Estimated by a model fitted to DFT

estimated r2SCAN+rVV10 predicts that α-Tl(0001) on a hexagonal HfB₂(101̄1) substrate has a work of separation of 1.56 J/m².

estimated r2SCAN+rVV10 gives cubic HfRu(110) on a rhombohedral RbTmO₂(101̄1) substrate (remark: this method failed a lab check: work of separation) a work of separation of 1.32 J/m².